Values estimated by a neural network for known or invented materials (not first-principles results).

Be6As2S (space group Immm, orthorhombic) by ML-DFT (r2SCAN) → compression modulus 88 GPa
Hf12Sb28PtRh3 (space group Pnma, orthorhombic) by ML-DFT (r2SCAN) → compression modulus 100 GPa
Hg2GeSiP4 (space group I-4) by ML-DFT (r2SCAN) → compression modulus 80 GPa
LaInRh2 (space group P4/mmm) by ML-DFT (r2SCAN) → compression modulus 118 GPa
Ca-Ta-Ga compound CaTa6Ga4 (space group P-6m2, hexagonal) by ML-DFT (r2SCAN) → compression modulus 146 GPa
Sr-Mg-Ni-In compound SrMgNi2In4 (space group Amm2, orthorhombic) by ML-DFT (r2SCAN) → compression modulus 63 GPa
Ti5SrSi8N18 (space group P31c, trigonal) by ML-DFT (r2SCAN) → compression modulus 194 GPa
Hf-Fe-Ir-Ga compound HfFeIrGa (space group F-43m, cubic) by ML-DFT (r2SCAN) → compression modulus 205 GPa
zirconium nickel phosphide (Zr4NiP) (space group P-6, hexagonal) by ML-DFT (r2SCAN) → compression modulus 132 GPa
Li2Fe2O3 (space group C2) by ML-r2SCAN+U → compression modulus 114 GPa
bismuth rhodium fluoride (BiRhF6) (space group R-3, rhombohedral) by ML-r2SCAN+U → compression modulus 25.6 GPa
sodium lanthanum oxide (Na6La2O) (space group C2/c, monoclinic) by ML-r2SCAN+rVV10 → compression modulus 12.0 GPa
lead cadmium sulfide (Pb2CdS3) (space group Cmc21, orthorhombic) by ML-DFT (r2SCAN) → compression modulus 38.5 GPa
NaPb2IO6 (space group Fm-3m) by ML-DFT (r2SCAN) → compression modulus 97 GPa
ZnSF6 (space group R-3) by ML-DFT (r2SCAN) → compression modulus 24.4 GPa
Cu4Mn5Ti8Sr2Si3 (space group I4mm, tetragonal) by ML-DFT (r2SCAN) → compression modulus 77 GPa
Sr14P4S2N3 (space group Cmcm, orthorhombic) by ML-DFT (r2SCAN) → compression modulus 45.1 GPa
ErPS (space group Immm, orthorhombic) by ML-DFT (r2SCAN) → compression modulus 90 GPa
uranium ruthenium germanide (URu4Ge2) (space group Pnma, orthorhombic) by ML-DFT (r2SCAN) → compression modulus 211 GPa
Mg2Ca2TeSe2S (space group R3m, rhombohedral) by ML-r2SCAN+rVV10 → compression modulus 54 GPa
BSc2O3 (space group P-3m1, trigonal) by ML-DFT (r2SCAN) → compression modulus 169 GPa
BaTi5Sb2P6 (space group C2/m) by ML-DFT (r2SCAN) → compression modulus 79 GPa
Ni3O (space group Pmmn) by ML-DFT (r2SCAN) → compression modulus 187 GPa
FeMg3 (space group Pm-3m) by ML-DFT (r2SCAN) → compression modulus 55 GPa